{"formula": "Rb2SnAsH", "sg": "P2_1/m", "xc": "ML-r²SCAN+rVV10", "electron effective mass m* [m0]": 0.231}
{"formula": "InSbF6", "sg": "C2/m", "xc": "ML-r2SCAN", "electron effective mass m* [m0]": 0.86}
{"formula": "Rb4K2BiSb", "sg": "P1", "xc": "ML-r²SCAN+rVV10", "electron effective mass m* [m0]": 0.163}
{"formula": "C12H20CuN12Na2O18", "sg": "P-1", "xc": "ML-r²SCAN+rVV10", "electron effective mass m* [m0]": 31}
{"formula": "GaAlTeO6", "sg": "P-31c", "xc": "ML-r2SCAN", "electron effective mass m* [m0]": 0.32}
{"formula": "AuOF", "sg": "Pnma", "xc": "ML-r²SCAN+rVV10", "electron effective mass m* [m0]": 1.31}
{"formula": "Rb3Y3PaS8", "sg": "R-3m", "xc": "ML-r²SCAN+rVV10", "electron effective mass m* [m0]": 0.82}
{"formula": "Li4CrPdO6", "sg": "C2", "xc": "ML-r²SCAN+U", "electron effective mass m* [m0]": 11.8}
{"formula": "TlBaSrYbCu2O7", "sg": "C2", "xc": "ML-r2SCAN", "electron effective mass m* [m0]": 5.1}
{"formula": "CuMoO4", "sg": "P2_1/c", "xc": "ML-r2SCAN", "electron effective mass m* [m0]": 9.4}
{"formula": "Zn2Cu2GeO6", "sg": "C2/m", "xc": "ML-r²SCAN+U", "electron effective mass m* [m0]": 4.7}
{"formula": "Cs3Ce2BiSe6", "sg": "C2/m", "xc": "ML-r²SCAN+rVV10", "electron effective mass m* [m0]": 13.0}
{"formula": "LaH9Rh2O9", "sg": "Cm", "xc": "ML-r²SCAN+rVV10", "electron effective mass m* [m0]": 1.88}
{"formula": "BaMg3O4", "sg": "Cmmm", "xc": "ML-r2SCAN", "electron effective mass m* [m0]": 0.50}
{"formula": "RbLi2YCl6", "sg": "R3m", "xc": "ML-r²SCAN+rVV10", "electron effective mass m* [m0]": 4.0}
{"formula": "Ba3SeS2", "sg": "P-3m1", "xc": "ML-r²SCAN+rVV10", "electron effective mass m* [m0]": 0.44}
{"formula": "Cu2ZrSe3", "sg": "P2_1/m", "xc": "ML-r²SCAN+rVV10", "electron effective mass m* [m0]": 0.78}
{"formula": "Cs3In3AgPoPO7", "sg": "Pm", "xc": "ML-r2SCAN", "electron effective mass m* [m0]": 0.54}
{"formula": "Ca3Ni3(PS4)4", "sg": "C2", "xc": "ML-r2SCAN", "electron effective mass m* [m0]": 4.7}
{"formula": "Y3Lu3Cu4S2O19", "sg": "P6_3cm", "xc": "ML-r2SCAN", "electron effective mass m* [m0]": 9.6}
{"formula": "Eu3Sr4(BO3)3F5", "sg": "P6_3mc", "xc": "ML-r2SCAN", "electron effective mass m* [m0]": 0.57}
{"formula": "KLaBe2H8", "sg": "P-3", "xc": "ML-r2SCAN", "electron effective mass m* [m0]": 3.5}
{"formula": "Pb2TmAsO6", "sg": "R-3", "xc": "ML-r2SCAN", "electron effective mass m* [m0]": 0.42}
{"formula": "Rb8ThU3Cl24", "sg": "R32", "xc": "ML-r²SCAN+U", "electron effective mass m* [m0]": 26.2}
{"formula": "LaPSe4", "sg": "P-1", "xc": "ML-r²SCAN+rVV10", "electron effective mass m* [m0]": 0.94}
{"formula": "NaPu2ZnGe2Br12", "sg": "P-1", "xc": "ML-r²SCAN+rVV10", "electron effective mass m* [m0]": 20.7}
{"formula": "CdZnSi2P4", "sg": "I-4", "xc": "ML-HSE06 with spin-orbit coupling where it matters, over all directions", "electron effective mass m* [m0]": 0.39}
{"formula": "K4AgCl6", "sg": "P4/mnc", "xc": "ML-r²SCAN+rVV10", "electron effective mass m* [m0]": 2.9}
{"formula": "MgMn(CoO3)2", "sg": "P-1", "xc": "ML-r²SCAN+U", "electron effective mass m* [m0]": 4.1}
{"formula": "Ba2ZnSnSe5", "sg": "Cmc2_1", "xc": "ML-r²SCAN+rVV10", "electron effective mass m* [m0]": 0.236}
{"formula": "CaBiTe2Cl", "sg": "P4/nmm", "xc": "ML-r²SCAN+rVV10", "electron effective mass m* [m0]": 0.149}
{"formula": "Rb2PdI2Br4", "sg": "I4/mmm", "xc": "ML-r²SCAN+rVV10", "electron effective mass m* [m0]": 0.228}